Predictions of a model fitted to DFT for known or invented materials (not calculations):

| Crystal | Symmetry | Theory | Estimated E_gap [eV] |
|---|---|---|---|
| In3AgSb2Te2 | P-4m2 | ML-HSE06 hybrid DFT | 0.4 |
| Al2BiO2F5 | Pnma | ML-G0W0 with spin-orbit coupling | 6.7 |
| InRhO2(OH)2 | Pm | ML-HSE06 hybrid DFT | 3.2 |
| YP2O7 | P4/mmm | ML-HSE06 hybrid DFT | 0.0 |
| Zr3Mn2S8 | C2/m | ML-HSE06 hybrid DFT | 1.5 |
| C17H10N4O5 | C2/c | ML-HSE06 hybrid DFT | 2.7 |
| Ca3Al2Sn9Te15 | P21 | ML-HSE06 hybrid DFT | 1.0 |
| Al2SrH5S2 | P-1 | ML-DD-r2SCANH | 5.4 |